Learned estimates of DFT results for materials that may not exist:

We ran ML-r2SCAN+rVV10 on rhombohedral Ag₄Ta₃I₁₂Cl₅ in R3m, rhombohedral and found that its formation energy is -0.67 eV per atom.
When orthorhombic VTaBa₁₀N₁₀ in Pbcm, orthorhombic is calculated with ML-r²SCAN, the predicted bandgap is 1.34 eV.
When amorphous Hf₂₈.₂Si₈.₉O₄₀.₃N₂₂.₆ is calculated with ML-r2SCAN+rVV10 (remark: a learned potential made the glass), the Young's modulus is 151 GPa.
When the V_S defect in orthorhombic PtTl₂S₂ in Pbam, orthorhombic is calculated with ML-HSE06 (remark: further charges may be stable), the (+/0) charge transition level above the VBM is 0.25 eV.